Cs2YGaBr6 (P21/c)
functional: ML-r2SCAN+rVV10
hole effective mass mh*: 1.03 m_e

K3Pu2Al3Te2S8 (R-3, #148)
functional: ML-r2SCAN+rVV10
hole effective mass mh*: 3.06 m_e

KBi (I41/acd, #142)
functional: ML-DFT-r2SCAN
hole effective mass mh*: 0.95 m_e

CeZrF7 (P21, #4)
functional: ML-r2SCAN+U
hole effective mass mh*: 48 m_e